ML-r2SCAN gives La2Ag5Zn4 in Fmmm a lowest plasmon energy of 10.2 eV.
ML-HSE06 predicts that monoclinic Na₃Sn₂TaSe₆ in C2/m has a predicted Eg (with SOC) of 0.45 eV.